Machine-learning estimates, not calculations

estimated r2SCAN+rVV10 run on tetragonal V₃S(110)/cubic NaI(100) stack (remark: this method failed a lab check: work of separation) finished: ideal work of separation (W_sep) = 0.52 J/m²
estimated r2SCAN+rVV10 run on WSi₂(110) (molybdenum disilicide type)/Ba(110) interface (remark: this method has passed no lab check, and failed one on pairs that react) finished: separation work = 1.99 J/m²